Values estimated by a neural network for materials that may not exist (not first-principles results):

ML-r2SCAN and r2SCAN+rVV10 run on Al4As2Se3 (space group Cc, no. 9) finished: electronic permittivity = 6.5
ML-r2SCAN meta-GGA run on Cs4BeCdI3Cl5 (space group Cmce) finished: electronic permittivity = 2.9
ML-HSE06 hybrid DFT run on Hg2Ni2SeF6 (space group Fd-3m, no. 227) finished: electronic permittivity = 3.6
ML-HSE06 hybrid DFT run on Sn6Pb3CO20 (space group P4_2/mnm, no. 136) finished: electronic permittivity = 4.4
ML-r2SCAN meta-GGA run on potassium thallium rhodium oxide K3Tl2RhO6 (space group C2/m, no. 12) finished: electronic permittivity = 5.5
ML-r2SCAN and r2SCAN+rVV10 run on Sr3P2 (space group C2/m) finished: electronic permittivity = 6.5
ML-r2SCAN meta-GGA run on Be2GeO4 (space group Pmm2) finished: electronic permittivity by r2SCAN = 3.2
ML-HSE06 hybrid DFT run on Cs2ReBr6 (space group Fm-3m) finished: electronic permittivity = 3.5
ML-r2SCAN meta-GGA run on potassium sodium niobium oxide K3Na2Nb5O15 (space group P-4c2, no. 116) finished: electronic permittivity by r2SCAN = 4.8
ML-HSE06 hybrid DFT run on samarium magnesium chromium oxide SmMgCr3O7 (space group Cmme, no. 67) finished: electronic permittivity = 4.6
ML-HSE06, on the structure from r2SCAN run on Gd3PaMnTi3O14 (space group R-3m) finished: electronic permittivity in HSE06 = 5.0
ML-r2SCAN+U and HSE06 run on AlInF6 (space group R-3) finished: electronic permittivity = 2.0
ML-r2SCAN meta-GGA run on ErH2(BH4) (space group P-1) finished: electronic permittivity = 4.8
ML-r2SCANh run on LiCd2(SeO3)2(OH) (space group P2_1/c, no. 14) finished: electronic permittivity = 3.1
ML-HSE06 hybrid DFT run on Hf3O3P2 (space group Cmcm) finished: electronic permittivity = 7.1
ML-r2SCAN meta-GGA run on rubidium copper gold oxide Rb7CuAu4O2 (space group Immm, no. 71) finished: electronic permittivity by r2SCAN = 4.4
ML-HSE06 hybrid DFT run on C3AsN3F8 (space group C2/c, no. 15) finished: electronic permittivity = 2.0
ML-HSE06 hybrid DFT run on Sr2SbF (space group P4_2/mmc, no. 131) finished: electronic permittivity = 6.3
ML-HSE06 hybrid DFT run on Al7ZnFe7Te7O43 (space group P-42_1m, no. 113) finished: electronic permittivity = 4.3
ML-HSE06 hybrid DFT run on SrCd2Se3 (space group R-3m) finished: electronic permittivity = 6.7
ML-r2SCAN+U and HSE06 run on BaMn3(P2O7)2 (space group P2_1/c, no. 14) finished: electronic permittivity = 2.8
ML-r2SCAN meta-GGA run on Cs6Sr2CaMg3Si3Te15 (space group P21/c) finished: electronic permittivity by r2SCAN = 5.0
ML-r2SCAN meta-GGA run on barium scandium silver oxide BaScAgO3 (space group P2_1/m, no. 11) finished: electronic permittivity = 4.5
ML-r2SCAN meta-GGA run on Ag8Hg3Ge4WO16 (space group P1, no. 1) finished: electronic permittivity = 5.7